Estimates, from a fitted model

# ML-estimated elastic constant C12 [GPa]; ML-estimated characteristic Debye temperature [K]
Mn0.02Mg0.98, 24.4 393
Gd0.98Er0.02, 25.1 179
EuMn4Pd8, 89 284
Fe0.39Ni0.61 (#225), 145 433
LuTi3B5, 65 790
Li0.05Na0.95, 6.4 163
Al2Zn3Ge3O12, 124 587
Cd2Ge, 38.1 231
Ti0.7V0.3 (#229), 99 280
PbI4, 9.0 96.7
Gd0.85Dy0.15, 24.6 174
MnSnCd (#129), 38.1 222
MgMo2H30C2O18, 17.0 351
CaWBr2O9, 24.7 272
LiTlF2, 26.6 200